Estimates, from a fitted model

Columns: ML-estimated thermal conductivity [W/mK]; ML-estimated energy of formation [eV/atom]
ZrTe1.9S0.1 2.3 -1.06
Nb$_{0.9}$Ti$_{0.1}$N 21 -1.26
BaAg$_{2}$SiSe$_{4}$ 0.47 -0.90
Rb$_{3}$In$_{5}$Se$_{9}$ 0.9 -0.96
Be$_{3}$Ge$_{3}$Zn$_{3}$As$_{8}$ 6.7 -0.24
RbBiSeO 0.72 -1.12
Pm$_{2}$MnCBr$_{2}$O$_{4}$ 1.7 -2.57
SrBe2Sb2 6.7 -0.46
CsK$_{2}$H$_{3}$ 2.1 -0.30
Rb$_{2}$Sn$_{2}$IBr$_{5}$ 0.36 -1.26
Mg$_{2}$Ge$_{0.38}$Si$_{0.62}$ 4.0 -0.29
Be2AlHO4 13 -2.86
AgVN2 6.7 -0.34
As5IO7 [P21/c] 1.8 -1.22
NaYbSb 1.6 -0.91
Gd$_{0.97}$Tb$_{0.03}$ 6.7 -0.08
RbBiSeS 0.66 -0.80
Nd$_{3}$Tm$_{3}$Sc$_{5}$B$_{3}$O$_{21}$ 2.2 -3.69
BiSrBaS₃F 0.78 -2.03
Nb$_{2}$NiS$_{6}$ 7.2 -0.92
Ir$_{3}$N$_{3.71}$O$_{0.176}$Te$_{0.044}$ 21 0.18
CrSiAs$_{2}$ 8 -0.22
SrSc$_{2}$Te$_{4}$ 1.3 -1.56
Al$_{0.13}$Ga$_{0.87}$As$_{0.4}$P$_{0.6}$ 11 -0.50
Sn$_{0.8}$In$_{0.2}$S 0.8 -0.52
CsPrHgTe$_{3}$ 0.47 -1.13
AlCo$_{3}$I$_{9}$ 0.8 -0.45
Cu3Sb0.85In0.15S4 2.8 -0.32
Zr5Ag6Se2S11 0.69 -1.15
Sr$_{5}$Hf$_{3}$F$_{22}$ 1.6 -4.17
rhodium(III) bromide (RhBr$_{3}$) [P6$_{3}$cm] 1.9 -0.60
B$_{0.9}$Ni$_{0.1}$N 26 -1.09